Approximate values from a learned model for materials that may not exist (not simulated directly):

compound & space group & case & method & remark & result \\
\hline
MgFeTi$_4$Te$_{10}$ & Amm2 & - & ML-r2SCAN & - & shear modulus μ 16.3 GPa \\
amorphous Si54Al23Mg23 oxide & - & - & ML-r2SCAN & a learned potential made the glass & formation energy -2.97 eV atom⁻¹ \\
NaBaNdWO$_6$ & F$\bar{4}$3m & (211) slab & ML-RPBE & - & ΔE_O (RPBE) 1.56 eV \\
Sb & R$\bar{3}$m & single aluminum impurity atom & ML-r²SCAN+rVV10 & - & impurity solution energy relative to its pure element 0.34 eV \\
a-Zr$_{0.6}$Al$_{0.4}$O$_{1.8}$–ML MoS$_2$ interface & - & - & ML-r²SCAN with hybrid band edges & a learned potential made the glass; this method failed a lab check & ΔE$_c$ (insulator relative to the semiconductor) 2.06 eV \\
amorphous Mg$_{0.5}$Lu$_{0.24}$Hf$_{0.2}$Si$_{0.06}$O$_{1.38}$ & - & - & ML-r²SCAN+rVV10 & a learned potential made the glass & formation energy -3.33 eV atom⁻¹ \\
Li(H$_2$S)(SeH) & C2/m & (22$\bar{1}$) slab & ML-r²SCAN+rVV10 & - & surface energy per unit area 0.19 J m⁻² \\
amorphous Si$_{0.57}$Al$_{0.27}$Hf$_{0.16}$O$_{1.865}$ & - & - & ML-r²SCAN+rVV10 & a learned potential made the glass & modulus of elasticity in tension 84 GPa \\
amorphous Si$_{0.65}$Sc$_{0.22}$Al$_{0.09}$Ta$_{0.04}$O$_{1.865}$ & - & - & ML-r2SCAN & a learned potential made the glass & formation energy -3.08 eV atom⁻¹ \\
CoGeNb$_2$O$_8$ & C2/m & (001) slab & ML-r²SCAN+U & - & surface energy per unit area 0.96 J m⁻² \\
amorphous As$_{21}$S$_{60}$Se$_{19}$ & - & - & ML-r²SCAN+rVV10 & a learned potential made the glass & modulus of elasticity in tension 11.9 GPa \\
Na2DyNpTe4 & P2/m & - & ML-HSE06 & 4f levels left out & predicted band gap E$_g$ 1.46 eV \\
BaGa$_2$Se$_4$ & P4/nbm & - & ML-r²SCAN+rVV10 & - & average electron effective mass 0.33 m_0 \\
Ba$_3$CaSi$_2$O$_8$ & Fd$\bar{3}$ & - & ML-r2SCAN & - & formation enthalpy -3.27 eV atom⁻¹ \\
Ba$_3$IrO$_5$ & P2$_1$2$_1$2$_1$ & - & ML-r2SCAN & - & ε(0) 19.5 \\
Ba$_x$Pb$_{1-x}$ZrO$_3$ (x = 0.5)/LaIn$_x$Lu$_{1-x}$O$_3$ (x = 0.25) interface, (001) orientation, at the in-plane lattice constant of SrHfO$_3$ & - & - & an ML model of a dielectric-dependent hybrid + SOC & this method failed a lab check & conduction band offset (second layer relative to the first layer) 1.88 eV \\